Compound, Space group, System, Method, Remark, Result
Hf0.76P0.24O2.12 glass, -, -, ML-r2SCAN, a learned potential made the glass, static relative permittivity ε_r 13.4
C12H24CdN10O10, P-1, -, ML-r2SCAN+rVV10, -, effective hole mass 11.9 mₑ
NaTaO3(010)–Sn(100) interface, -, -, ML-r2SCAN+rVV10 with HSE06 band edges, -, Schottky barrier Φ_n 0.43 eV
niobium, "P63/mmc, no. 194", dilute Ga impurity, ML-r2SCAN, -, enthalpy of solution from the pure element -0.91 eV